Approximate values from a learned model for materials that may not exist

ML-r2SCAN run on monoclinic La-Ni-Pd-Bi compound LaNiPdBi₂ (#11) finished: resistivity ρ at 300 K = 41.0 μΩ-cm
ML-r2SCAN run on hexagonal praseodymium rhodium boride (PrRh₃B₂) (#191) finished: resistivity ρ at 300 K = 34.2 μΩ-cm
ML-r2SCAN run on hexagonal BaMg₃Si₂Pd₈Au₂ (#191) finished: resistivity ρ at 300 K = 15.0 μΩ-cm
ML-r2SCAN run on orthorhombic Mg-Pt-Al compound MgPtAl (#63) finished: resistivity ρ at 300 K = 10.0 μΩ-cm
ML-PBEsol run on TaNb6Ir (Cmmm) finished: resistivity ρ at 300 K = 13.7 μΩ-cm
ML-PBEsol + spin-orbit coupling run on Ta2Se3 (Immm) finished: resistivity ρ at 300 K = 108 μΩ-cm
ML-PBEsol + spin-orbit coupling run on tetragonal Pt-Mo compound Pt₃Mo (#123) finished: resistivity ρ at 300 K = 15.4 μΩ-cm
ML-r2SCAN run on SrNi2 (Fd-3m) finished: resistivity ρ at 300 K = 27.1 μΩ-cm
ML-r2SCAN run on Y2Cu (I4/mmm) finished: resistivity ρ at 300 K = 47 μΩ-cm
ML-r2SCAN run on hexagonal barium palladium arsenide (BaPdAs) (#189) finished: resistivity ρ at 300 K = 85 μΩ-cm
ML-PBEsol run on monoclinic NiAl₂Mg₃HfN₄ (#6) finished: resistivity ρ at 300 K = 27.7 μΩ-cm
ML-r2SCAN run on Ta3PdN (Cmcm) finished: resistivity ρ at 300 K = 59 μΩ-cm
ML-r2SCAN run on trigonal SnNb₉SrGe₃O₄ (#164) finished: resistivity ρ at 300 K = 72 μΩ-cm
ML-r2SCAN run on tetragonal V-Rh-Cu compound V₂Rh₉Cu (#123) finished: resistivity ρ at 300 K = 20.1 μΩ-cm
ML-r2SCAN run on tetragonal Ba-Zr-Sn compound BaZr₂Sn₂ (#129) finished: resistivity ρ at 300 K = 76 μΩ-cm
ML-r2SCAN run on cubic hafnium titanium boride (HfTi₇B₈) (#225) finished: resistivity ρ at 300 K = 20.5 μΩ-cm
ML-r2SCAN run on cubic chromium cobalt carbide (Cr₃Co₃C) (#227) finished: resistivity ρ at 300 K = 118 μΩ-cm
ML-r2SCAN run on Ca9Sc14Ni8Pd2 (Pm) finished: resistivity ρ at 300 K = 110 μΩ-cm
ML-r2SCAN run on tetragonal ZrTa₇Ga₈B₁₆W₈ (#115) finished: resistivity ρ at 300 K = 27.5 μΩ-cm
ML-PBEsol run on Nb3Al4Cr3Si4 (P42/mnm) finished: resistivity ρ at 300 K = 78 μΩ-cm
ML-PBEsol run on Zr4Zn2O (C2/m) finished: resistivity ρ at 300 K = 78 μΩ-cm
ML-r2SCAN run on Y4ZrSb5 (Immm) finished: resistivity ρ at 300 K = 30.6 μΩ-cm
ML-r2SCAN run on Ba2Ca2CoGe2 (C2/m) finished: resistivity ρ at 300 K = 141 μΩ-cm
ML-r2SCAN run on tetragonal Zr-Ni-In compound Zr₄NiIn (#97) finished: resistivity ρ at 300 K = 119 μΩ-cm
ML-r2SCAN run on tetragonal Ta-Ni-Ir-Pt compound TaNiIrPt (#119) finished: resistivity ρ at 300 K = 16.4 μΩ-cm
ML-r2SCAN run on tetragonal aluminum germanide (Al₅Ge) (#123) finished: resistivity ρ at 300 K = 5.2 μΩ-cm
ML-PBEsol + spin-orbit coupling run on orthorhombic HfP₂ (hafnium diphosphide) (#63) finished: resistivity ρ at 300 K = 24.8 μΩ-cm
ML-r2SCAN run on MnCoAsPdRh (F-43m) finished: resistivity ρ at 300 K = 20.5 μΩ-cm
ML-r2SCAN run on trigonal Au₂₂Bi₂Ga₆Zn₃Y₃ (#164) finished: resistivity ρ at 300 K = 38.8 μΩ-cm
ML-PBEsol run on cubic Gd-Cd compound GdCd (#221) finished: resistivity ρ at 300 K = 35.6 μΩ-cm
ML-PBEsol + spin-orbit coupling run on cubic CaGa₃Te₃Mo₂ (#221) finished: resistivity ρ at 300 K = 91 μΩ-cm
ML-PBEsol run on trigonal Pt-Zn-Al compound PtZnAl₃ (#156) finished: resistivity ρ at 300 K = 9.8 μΩ-cm